Output of a DFT surrogate (not first-principles results)

ML-r²SCAN+rVV10 run on trigonal La2O3(0001)/cuprite Cu2O(111) interface finished: interface dipole barrier = -1.30 eV
ML-r²SCAN+rVV10 run on palmierite-type Ba3P2O8(0001)/tetragonal AgGaS2(101) interface finished: interface dipole barrier = -1.86 eV
ML-r²SCAN+rVV10 run on hexagonal Nb2AlC(10-10)/tetragonal AlInAs2(100) [zincblende (110)] interface finished: interface dipole barrier = -0.23 eV
ML-r²SCAN+rVV10 run on F-43m ScNiSb(110) on I41/amd HfSiO4(110) finished: interface dipole barrier = -0.22 eV
ML-r²SCAN+rVV10 run on trigonal SiO2(10-10)/cubic K2Pt(110) interface, coincidence cell 2 finished: interface dipole barrier = 3.44 eV
ML-r²SCAN+rVV10 run on rock-salt LiF(100)/tetragonal Ba2PbO4(001) interface finished: interface dipole barrier = 0.97 eV
ML-r²SCAN+rVV10 run on P4/nmm SnO(001) on P21/c La2SiO5(100) finished: interface dipole barrier = 0.60 eV
ML-r²SCAN+rVV10 run on I41/amd TbPO4(100) on Fd-3m Ge(110) finished: interface dipole barrier = -0.36 eV